The ML-estimated band gap E_g shown by Sr<sub>2</sub>Co(TeO<sub>3</sub>)<sub>3</sub> is 3.07 eV. The ML-estimated θ_D shown by P6<sub>3</sub>mc ZnTe<sub>0.04</sub>S<sub>0.96</sub> is 312 kelvin. The ML-estimated band gap E_g shown by Ag<sub>2</sub>CdSnSe<sub>2.7</sub>Te<sub>0.3</sub>S (Cm) is 1.14 eV. The ML-estimated thermal expansion coefficient shown by CaTeF<sub>6</sub> is 20 10⁻⁶/K. The ML-estimated enthalpy of formation shown by Ce<sub>2</sub>HgMg<sub>6</sub> is -0.16 eV per atom. The ML-estimated room-temperature thermal conductivity shown by ScSb<sub>6</sub>Os is 4.33 W/(m K). The ML-estimated modulus of compression shown by SeAsF<sub>5</sub> is 17.1 GPa. The ML-estimated band gap E_g shown by BiTe0.96W0.04I is 0.19 eV. The ML-estimated direct gap shown by Al<sub>1.96</sub>Fe<sub>0.04</sub>O<sub>3</sub> is 2.94 eV. The ML-estimated band gap E_g shown by Eu<sub>2</sub>Ge<sub>2</sub>O<sub>7</sub> is 3.98 eV. The ML-estimated room-temperature thermal conductivity shown by Ca<sub>3</sub>Zr<sub>2</sub>S<sub>7</sub> is 1.98 W/(m K). The ML-estimated lattice parameter a shown by CeOBiTe2 (P4/nmm) is 4.221 Angstrom.